C$_{15}$H$_{17}$NO$_{3}$ (P2$_{1}$), neutral C vacancy, carbon chemical potential at its upper limit
functional: ML-r2SCAN
defect formation energy: 0.27 eV

PbTi(PO4)2 (C2/c)
functional: ML-r2SCAN
estimated band gap: 3.11 eV

GaAs$_{0.375}$P$_{0.5}$Sb$_{0.125}$–Al$_{0.5625}$Ga$_{0.4375}$As$_{0.9375}$P$_{0.0625}$ heterointerface, pseudomorphic on GaAs(001)
functional: ML-HSE06 + SOC
remark: this method failed a lab check
conduction band offset of Al$_{0.5625}$Ga$_{0.4375}$As$_{0.9375}$P$_{0.0625}$ with respect to GaAs$_{0.375}$P$_{0.5}$Sb$_{0.125}$: 0.04 eV

P4mm PbTiO3(100) on P212121 BaSiO3(001)
functional: ML-r2SCAN+rVV10
remark: this method failed a lab check
separation work: 1.32 J/m²